In place of calculations or measurements, all entries below give a machine-learned model's estimate of what the named method would yield. Some random noise has been added.

For Bi occupying one Si site at the interface of Si(111) with an overlayer of Lu3Si5 (remark: an idealized interface), ML-estimated r2SCAN gives the segregation energy per atom (most stable interface position minus a position inside the semiconductor) as -0.82 eV.
For Zn on the Si sublattice sitting between the Pt3In film and the Si(110) surface (remark: an idealized interface), the segregation energy (dopant energy at the best interface site minus that inside the semiconductor) expected from ML-estimated r2SCAN is -1.6 eV.
Applied to an interface between TaC and Ge(110) containing interstitial Al (remark: an idealized interface), ML-estimated r2SCAN gives the dopant segregation energy (best interface site relative to the semiconductor interior, negative if the interface is preferred) as about -2.7 eV.
For the minimum segregation energy (interface minus semiconductor interior, at the most favourable site) of the CoSi/SiGe(001) interface with Zn substituting for Si (remark: an idealized interface), ML-estimated r2SCAN yields -1.0 eV.
The interface segregation energy (lowest-energy interface site minus semiconductor bulk site) that ML-estimated r2SCAN assigns to an interstitial Mo atom where La meets Ge(111) (remark: an idealized interface) is about -3.5 eV.
Here the dopant segregation energy for interstitial Ta where amorphous Sc2O3 meets Si3Ge(001) (remark: an idealized interface; a learned potential made the glass) is given by ML-estimated r2SCAN as -2.4 eV.
The ML-estimated r2SCAN result for the interface segregation energy of the Al-on-Si substitution at the Si(111) face beneath a layer of Er5Si3 (remark: an idealized interface) is -1.2 eV.
